Machine-learning estimates, not calculations

P6322 Ni3N(0001) on Cmce Ga(001) / estimated r2SCAN+rVV10 / work of separation: 3.5 J/m²
P42/n Zr3Si(100) on R-3c LaAlO3(01-12) / estimated r2SCAN+rVV10 (remark: this method failed a lab check: work of separation) / work of separation: 2 J/m²
ScPd3(100) deposited on K2PtS2(011) / estimated r2SCAN+rVV10 (remark: this method failed a lab check: work of separation) / work of separation: 1.1 J/m²
Ce(001) on NaF(110) (rock salt structure) / estimated r2SCAN+rVV10 (remark: this method failed a lab check: a work of adhesion's change between two substrates) / work of separation: 0.8 J/m²